amorphous HfO2 covered by crystalline PtRe / ML-r²SCAN (remark: a learned potential made the glass) / unrelaxed work of separation 2.12 J/m²
amorphous ZrO2 covered by crystalline Y3Ta / ML-r²SCAN (remark: a learned potential made the glass) / unrelaxed work of separation 4.79 J/m²
amorphous Al2O3 covered by CaRu / ML-r²SCAN (remark: a learned potential made the glass) / unrelaxed work of separation 2.15 J/m²
amorphous Al2O3 covered by Ti3Sn, with 4.5 O/nm² at the interface / ML-r²SCAN (remark: a learned potential made the glass) / unrelaxed work of separation 2.35 J/m²